Formula & Theory & Remark & n-type Schottky barrier height [eV] \\
\hline
C(0001) [P63/mmc] contact on Cu3PSe4(110) [Pmn21] & ML-r2SCAN+rVV10 with HSE06 band edges & this method failed a lab check & 0.4 \\
MnPt(101) [P4/mmm] contact on ThSiO4(110) [I41/amd] & ML-r2SCAN+rVV10 with HSE06 band edges & this method failed a lab check & 2.6 \\
HoRh(110) [Pm-3m] contact on NaCl(100) [Fm-3m] & ML-r2SCAN+rVV10 with HSE06 band edges & this method failed a lab check; 4f levels left out & 1.4 \\
Mo(110) [Im-3m] contact on SrS(100) [Fm-3m], coincidence cell 2 & ML-r2SCAN+rVV10 with HSE06 band edges & this method failed a lab check & 0.4 \\
Pbcn Mo2C(010) on Fm-3m K2PtCl6(100), fit 4 & ML-r2SCAN+rVV10 with HSE06 band edges & this method failed a lab check & 0.7 \\
Ta2N(0001) [P-31m] contact on KLaO2(0001) [R-3m] & ML-r2SCAN+rVV10 with HSE06 band edges & this method failed a lab check & 4.5 \\
CaAg(001) [Cmcm] contact on GdScO3(001) [Pnma] & ML-r2SCAN+rVV10 with HSE06 band edges & this method failed a lab check; 4f levels left out & 2.4 \\
PdTe2(0001) [P-3m1] contact on CdSnP2(110) [I-42d] & ML-r2SCAN+rVV10 with HSE06 band edges & this method failed a lab check & 0.4 \\
Pt(110) [Fm-3m] contact on YFeO3(001) [Pnma] & ML-r2SCAN+rVV10 with HSE06 band edges & this method failed a lab check & 1.9 \\
NiSi(001) [Pnma] contact on Ge2Sb2Te5(0001) [P-3m1], coincidence cell 2 & ML-r2SCAN+rVV10 with HSE06 band edges & this method failed a lab check & 0.0 \\
Im-3m Na(100) on Fm-3m SnTe(100) & ML-r2SCAN+rVV10 with HSE06 band edges & this method failed a lab check & -0.1 \\
ZrSi2(001) [Cmcm] contact on BaHfN2(001) [P4/nmm] & ML-r2SCAN+rVV10 with HSE06 band edges & this method failed a lab check & 1.4 \\